crystal  symmetry  functional  remark  ω_max(Γ) [cm^-1]
AgSeF₅  No. 9  ML-r2SCAN  without LO-TO splitting  640
CsRbMgTe₂  No. 5  ML-r2SCAN+rVV10  without LO-TO splitting  263
Gd3TaV3InO15  Pc  ML-r2SCAN+U  without LO-TO splitting  905
Li6Ni2O7  P-1  ML-r2SCAN+U  without LO-TO splitting  679
Cd₂Te₃O₈  No. 15  ML-r2SCAN+U  without LO-TO splitting  754
ZnIn₃AsTe₄  No. 160  ML-r2SCAN+rVV10  without LO-TO splitting  220
barium metaniobate (BaNb₂O₆)  No. 147  ML-r2SCAN+U  without LO-TO splitting  791
Ag2MoSe4  I-42m  ML-r2SCAN+rVV10  without LO-TO splitting  316
Mn₂Co₃Si₉P₂₁Ru  No. 4  ML-r2SCAN  without LO-TO splitting  535
In₄Ga₂FeCoO₁₂  No. 146  ML-r2SCAN+U  without LO-TO splitting  663
Bi5CuAs2  P63/mmc  ML-r2SCAN+rVV10  without LO-TO splitting  185
SrLaCoFeO₆  No. 8  ML-r2SCAN  without LO-TO splitting  621
AcS  P63/mmc  ML-r2SCAN+rVV10  without LO-TO splitting  251
CoInF₆  No. 2  ML-PBEsol+U  without LO-TO splitting  597
orthorhombic inverse perovskite Ca₃SiO  No. 62  ML-r2SCAN+rVV10  without LO-TO splitting  430
ZnFe₃SiSe₄O₁₄  No. 11  ML-r2SCAN+U+rVV10  without LO-TO splitting  957
Rb2TiSeS2  Cmcm  ML-r2SCAN+rVV10  without LO-TO splitting  452
BiInSe₃  No. 11  ML-r2SCAN+rVV10  without LO-TO splitting  213
KCrSnSe₄  No. 6  ML-r2SCAN+rVV10  without LO-TO splitting  274
Rb5(CGa2)2(Ga3)  I4/mmm  ML-r2SCAN  without LO-TO splitting  843
InRhF₆  No. 12  ML-r2SCAN+rVV10  without LO-TO splitting  626
CdGa₁₈P₁₈S  No. 146  ML-r2SCANh  without LO-TO splitting  397
Sr₂HfMnCdSe₇  No. 36  ML-r2SCAN  without LO-TO splitting  263
CuBTe₂  No. 122  ML-r2SCAN  without LO-TO splitting  528